A fitted model's guesses (not simulated directly)

[ML-r2SCAN, quasi-harmonic to first order] orthorhombic Sn2In2Sr3 (Immm): r2SCAN-calculated average linear thermal expansivity at room temperature = 16 ppm/K
[ML-r2SCAN+rVV10, quasi-harmonic to first order] Cu2ZnGeTe4 (I-42m): r2SCAN-calculated average linear thermal expansivity at room temperature = 10 ppm/K
[ML-r2SCAN, quasi-harmonic to first order] orthorhombic NbGe (Pnma): r2SCAN-calculated average linear thermal expansivity at room temperature = 10 ppm/K
[ML-r²SCAN] monoclinic NpAuLi2O6 (C2/m): αV/3 at room temperature = 15 ppm/K
[ML-r2SCAN+rVV10, quasi-harmonic to first order] cubic Rh12MgY4 (Im-3m): r2SCAN-calculated average linear thermal expansivity at room temperature = 10 ppm/K
[ML-r2SCAN, quasi-harmonic to first order] B20 manganese monogermanide: r2SCAN-calculated average linear thermal expansivity at room temperature = 27 ppm/K
[ML-r2SCAN, quasi-harmonic to first order] tetragonal Sc3W4 (I4/mmm): r2SCAN-calculated average linear thermal expansivity at room temperature = 7 ppm/K
[ML-r2SCAN, quasi-harmonic to first order] ScZr2Rh (P4mm): r2SCAN-calculated average linear thermal expansivity at room temperature = 9 ppm/K
[ML-r²SCAN] tetragonal CoLaB (P4/nmm): αV/3 at room temperature = 9 ppm/K
[ML-r2SCAN+rVV10] Al4SbP3 (P-43m): αV/3 at room temperature = 4 ppm/K
[ML-r2SCAN, quasi-harmonic to first order] orthorhombic Cu3Zn2Al4Li3 (Cmcm): r2SCAN-calculated average linear thermal expansivity at room temperature = 20 ppm/K
[ML-r²SCAN] monoclinic Pt2NiTe6 (C2/m): αV/3 at room temperature = 12 ppm/K
[ML-r2SCAN, quasi-harmonic to first order] hexagonal SrSi4O9 (P-6c2): r2SCAN-calculated average linear thermal expansivity at room temperature = 3 ppm/K
[ML-r2SCAN, quasi-harmonic to first order] hexagonal Tc3Sc2Ge (P63/mmc): r2SCAN-calculated average linear thermal expansivity at room temperature = 8 ppm/K
[ML-r2SCAN, quasi-harmonic to first order] monoclinic LiPoO2Br (P21/m): r2SCAN-calculated average linear thermal expansivity at room temperature = 22 ppm/K
[ML-r²SCAN] triclinic RaBaGe12O26 (P-1): αV/3 at room temperature = 6 ppm/K